Approximate values from a learned model (not simulated directly).

Crystal, Symmetry, Method, Hole mass [m_e]
Cd4MgTe5, R3m, ML-r2SCAN+rVV10, 0.75
orthorhombic AgUO₂(BO₃), Pbcm, ML-r2SCAN, 4.9
trigonal TmCrTeO₆, P3̄1c, ML-r2SCAN+U, 7.1
NaMn3O6, Cmcm, ML-r2SCAN+U, 4.3
trigonal SrMn₂Br₆, P3̄1m, ML-r2SCAN+U+rVV10, 3.7
triclinic Ba₂CeWO₆, P1̄, ML-r2SCAN+U, 5.8
tetragonal BaSn₂PtO₇, I4̄m2, ML-r2SCAN+rVV10, 2.80
tetragonal GdY(AsO₄)₂, I4̄, ML-r2SCAN, 4.7
rhombohedral Sr₃TiBi₂As₂WO₁₆, R3̄m, ML-r2SCAN, 2.14
Sc3In3Fe2O12, Pcca, ML-r2SCAN+U, 5.4
CuAlCOCl4, P-1, ML-r2SCAN, 24.1
Mg4OF6, P42/nmc, ML-r2SCAN, 8.6
triclinic NiFe₂SiO₆, P1̄, ML-r2SCAN+U, 5.8
tetragonal TlCuCoCl₄, I4̄, ML-r2SCAN+U+rVV10, 8.7
NiNb2N4, C2/c, ML-r2SCAN, 1.15
(C8H12Bi2)(C2H2O4), P-1, ML-r2SCAN+rVV10, 2.83